Machine-learning estimates, not calculations

At the estimated r2SCAN+rVV10 level, Cmcm CaAg(111) on Fd-3m C(110) (remark: this method failed a lab check: work of separation) shows a work of separation of 2.17 J/m². According to estimated r2SCAN+rVV10, Heusler Co2MnSn(110)/cubic GaAs(110) (remark: this method failed a lab check: work of separation) has a work of separation of 1.87 J/m². At the estimated r2SCAN+rVV10 level, tetragonal CuAl2(110)/cubic SrCl2(111) (remark: this method failed a lab check: work of separation) shows a work of separation of 0.41 J/m². At the estimated r2SCAN+rVV10 level, B2 HoRh(111)/rhombohedral Bi2Te2S(0001) (remark: this method failed a lab check: work of separation) shows a work of separation of 1.86 J/m².